Estimates, from a fitted model

For each compound: ML-estimated total thermal conductivity [W/m·K]; ML-estimated Debye temperature [K]
Rb2Pt0.2Pd0.8Cl6 = 0.87 161
HoRb₉Se₆ = 0.83 147
Co₁₂Er₂P₇ = 3.37 463
Mo₂Bi₃In₃Sr₉O₂₂ = 1.23 349
Na₃NbS₃.₈₂Se₀.₁₈ = 1.01 248
PdBi₄O₇ (#12) = 2.01 220
Sb₀.₂₇Bi₁.₆₈S₂.₈₅O₀.₂ = 0.62 187
Sr₂.₇La₁.₂Hf₀.₉Ru₀.₁O₇.₃₁ = 1.88 399
K2LiAlP2 = 2.14 346
Cu₀.₄₂Bi₂Se₂.₉₅S₀.₀₅ = 0.64 160
Fe₀.₉₈Be₀.₀₂O = 5.7 447
C0.9Sn0.1 = 115 899
Ag₃GeP₇ = 1.56 321
In₂HfGe₂Te₇S₂ = 0.69 171
Be₂SrSb₂ = 6.7 297
Pb₀.₃₆Sn₀.₆₄S = 0.56 208